Formula	Symmetry	Functional	Hole mass [m_e]
TaC10I2H10Cl4	C2/m	ML-r2SCAN+rVV10	10.8
Tl3SeF7	P-1, #2	ML-r2SCAN+rVV10	2.40